YSi2(10-11) [P6/mmm] on top of CuInS2(101) [I-42d]; ML-r2SCAN+rVV10 (remark: this method failed a lab check); work of interfacial separation 1.00 J m-2
MgF2(110) [P42/mnm] on top of GaSb(100) [F-43m]; ML-r2SCAN+rVV10 (remark: this method failed a lab check); work of interfacial separation 0.37 J m-2